Predictions of a model fitted to DFT for real and hypothetical materials

LaPO4 (010) with an Au (111) overlayer / ML-r²SCAN+rVV10 with HSE06 band edges / electron barrier 4.42 eV
CuAu(101) on LaScO3(100) (orthorhombic perovskite structure) / ML-r²SCAN+rVV10 with HSE06 band edges / electron barrier 2.77 eV
Pd(001) on Sb2O3(100) (valentinite structure) / ML-r²SCAN+rVV10 with HSE06 band edges / electron barrier 1.63 eV
LaOBr (001) with a Zn (0001) overlayer / ML-r²SCAN+rVV10 with HSE06 band edges / electron barrier 1.53 eV
BaWO4 (001) with a Pb (001) overlayer / ML-r²SCAN+rVV10 with HSE06 band edges / electron barrier 2.06 eV
LiCl (110) with a Pd (001) overlayer / ML-r²SCAN+rVV10 with HSE06 band edges / electron barrier 4.14 eV
Au(001) on CaO(001) (rock salt structure) / ML-r²SCAN+rVV10 with HSE06 band edges / electron barrier 3.43 eV
ZnTiO3 (0001) with a Pd (001) overlayer / ML-r²SCAN+rVV10 with HSE06 band edges / electron barrier 2.43 eV
MgAl2O4 (001) with a CuZn (110) overlayer / ML-r²SCAN+rVV10 with HSE06 band edges / electron barrier 3.49 eV
LaScO3 (100) with an Os (0001) overlayer / ML-r²SCAN+rVV10 with HSE06 band edges / electron barrier 2.49 eV
Au(111) on CaZrO3(001) (orthorhombic perovskite structure) / ML-r²SCAN+rVV10 with HSE06 band edges / electron barrier 2.66 eV
BaO (110) with an Ag (111) overlayer / ML-r²SCAN+rVV10 with HSE06 band edges / electron barrier 1.29 eV
LaOCl (001) with a Cu (001) overlayer / ML-r²SCAN+rVV10 with HSE06 band edges / electron barrier 1.57 eV
LiAlO2 (100) with a CuZn (110) overlayer / ML-r²SCAN+rVV10 with HSE06 band edges / electron barrier 2.64 eV
BP (110) with a Cd (0001) overlayer / ML-r²SCAN+rVV10 with HSE06 band edges / electron barrier 1.25 eV
Os(0001) on TeO2(101) (paratellurite structure) / ML-r²SCAN+rVV10 with HSE06 band edges / electron barrier 1.97 eV
Sn-ended SrSnO3 (010) with a Pb (001) overlayer / ML-r²SCAN+rVV10 with HSE06 band edges / electron barrier 0.69 eV
polar orthorhombic hafnia-structured HfO2 (210) with a Zn (0001) overlayer / ML-r²SCAN+rVV10 with HSE06 band edges / electron barrier 2.35 eV
KTaO3 (110) with a Tl (0001) overlayer / ML-r²SCAN+rVV10 with HSE06 band edges / electron barrier -0.53 eV
MgCO3 (10−14) with a Sn (100) overlayer / ML-r²SCAN+rVV10 with HSE06 band edges / electron barrier 2.70 eV
CuZn(110) on Si3N4(10−10) (β-silicon nitride structure) / ML-r²SCAN+rVV10 with HSE06 band edges / electron barrier 3.57 eV
LiAlO2 (100) with a Sc (0001) overlayer / ML-r²SCAN+rVV10 with HSE06 band edges / electron barrier 1.43 eV
MgF2 (101) with a CuZn (110) overlayer / ML-r²SCAN+rVV10 with HSE06 band edges / electron barrier 3.25 eV
Li3PO4 (010) with a Hf (0001) overlayer / ML-r²SCAN+rVV10 with HSE06 band edges / electron barrier 3.13 eV
YF3 (001) with an Ir (001) overlayer / ML-r²SCAN+rVV10 with HSE06 band edges / electron barrier 4.98 eV
Sr(111) on Sr2TiO4(001) (K2NiF4 structure) / ML-r²SCAN+rVV10 with HSE06 band edges / electron barrier -0.13 eV
NaF (001) with a Li (110) overlayer / ML-r²SCAN+rVV10 with HSE06 band edges / electron barrier 1.55 eV
Sn(100) on V2O5(001) (shcherbinaite structure) / ML-r²SCAN+rVV10 with HSE06 band edges / electron barrier 0.49 eV
TiAl(101) on CdF2(111) (fluorite structure) / ML-r²SCAN+rVV10 with HSE06 band edges / electron barrier 0.10 eV
BeO (11−20) with a Zr (0001) overlayer / ML-r²SCAN+rVV10 with HSE06 band edges / electron barrier 4.51 eV
Fe(110) on HfO2(110) (polar orthorhombic hafnia structure) / ML-r²SCAN+rVV10 with HSE06 band edges / electron barrier 2.41 eV
Cu3Au(111) on NaTaO3(010) (orthorhombic perovskite structure) / ML-r²SCAN+rVV10 with HSE06 band edges / electron barrier 0.69 eV